At the ML-r2SCAN+rVV10 with HSE06 band edges level, a V (110)/thortveitite-type Y₂Si₂O₇ (111) stack shows a φ_Bn of 1.81 eV.